Neural-network predictions (not calculations)

[ML-r2SCAN+rVV10 with HSE06 band edges] P-4m2 CdZnTe2(112) [zincblende (110)] on Pmc21 ScAlN2(010) [wurtzite (10-10)]: valence band offset of CdZnTe2 with respect to ScAlN2 = 1.11 eV
[ML-r2SCAN+rVV10 with HSE06 band edges] P4/nmm BiOCl(001) on Imm2 SrSi6N8(100): valence band offset of BiOCl with respect to SrSi6N8 = -1.16 eV
[ML-r2SCAN+rVV10 with HSE06 band edges] rhombohedral BaNiF6(11-20)/half-Heusler LiAlGe(110) interface: valence band offset of BaNiF6 with respect to LiAlGe = -3.60 eV
[ML-r2SCAN+rVV10 with HSE06 band edges] tetragonal TeO2(101)/cubic SiGe(110) interface: valence band offset of TeO2 with respect to SiGe = -2.59 eV
[ML-r2SCAN+rVV10 with HSE06 band edges] Pmc21 AlGaN2(010) [wurtzite (10-10)] on Pna21 ZnSiN2(100): valence band offset of AlGaN2 with respect to ZnSiN2 = -0.13 eV
[ML-r2SCAN+rVV10 with HSE06 band edges] P63mc CdBr2(0001) [4H polytype] on P63/mmc SrCuAs(10-12): valence band offset of CdBr2 with respect to SrCuAs = -3.99 eV
[ML-r2SCAN+rVV10 with HSE06 band edges] R-3c IrF3(10-14) on Fm-3m SnTe(100): valence band offset of IrF3 with respect to SnTe = -1.01 eV
[ML-r2SCAN+rVV10 with HSE06 band edges] orthorhombic K2PtS2(001)/SiO2(101) (I-42d) interface: valence band offset of K2PtS2 with respect to SiO2 = 5.69 eV
[ML-r2SCAN+rVV10 with HSE06 band edges] post-perovskite CaPtO3(010)/cubic ZnSe(100) interface: valence band offset of CaPtO3 with respect to ZnSe = -0.38 eV
[ML-r2SCAN+rVV10 with HSE06 band edges] orthorhombic BaTiO3(100)/rhombohedral MoS2(0001) interface: valence band offset of BaTiO3 with respect to MoS2 = -1.27 eV
[ML-r2SCAN+rVV10 with HSE06 band edges] P-6c2 BaTiSi3O9(11-20) on Fm-3m SrCl2(111): valence band offset of BaTiSi3O9 with respect to SrCl2 = -0.85 eV
[ML-r2SCAN+rVV10 with HSE06 band edges] orthorhombic Sr2Ge(100)/cubic InP(110) interface: valence band offset of Sr2Ge with respect to InP = 0.73 eV